Machine-learning estimates, not calculations

| formula | theory | remark | result |
|---|---|---|---|
| CaO(100) [Fm-3m] on top of BaTiF6(11-20) [R-3m] | estimated r2SCAN+rVV10 | - | ideal work of separation (W_sep) 0.51 J/m^2 |
| Li3N(11-20) [P6/mmm] on top of MoO3(100) [Pnma] | estimated r2SCAN+rVV10 | - | ideal work of separation (W_sep) 1.65 J/m^2 |
| Fm-3m Al(110) on C2/c GdNbO4(110) | estimated r2SCAN+rVV10 | this method failed a lab check: work of separation | ideal work of separation (W_sep) 0.92 J/m^2 |
| ZnSiO3(110) [C2/c] on top of HfSe3(001) [P21/m] | estimated r2SCAN+rVV10 | - | ideal work of separation (W_sep) 0.26 J/m^2 |
| P63/m Nb3S4(11-20) on P-3m1 Sc2C(0001) | estimated r2SCAN+rVV10 | - | ideal work of separation (W_sep) 2.47 J/m^2 |
| Pmmn Cu3Al(001) on Im-3m Ra(110) | estimated r2SCAN+rVV10 | - | ideal work of separation (W_sep) 1.81 J/m^2 |
| Pt(111)/ZnTiO3(0001) (ilmenite type) | estimated r2SCAN+rVV10 | this method failed a lab check: a work of adhesion's change between two substrates | separation work 1.18 J/m^2 |
| CoSn2(100) [I4/mcm] on top of CuGaS2(103) [I-42d] | estimated r2SCAN+rVV10 | this method failed a lab check: work of separation | ideal work of separation (W_sep) 1.12 J/m^2 |